Output of a DFT surrogate for possibly hypothetical materials (not simulated directly):

triclinic Eu4V2In6Bi2O13 (P-1)
functional: ML-r2SCAN+rVV10
zero-point energy correction: 46.7 meV per atom

triclinic RbYSi3Sb4S16 (P-1)
functional: ML-r2SCAN meta-GGA
zero-point energy correction: 41.8 meV per atom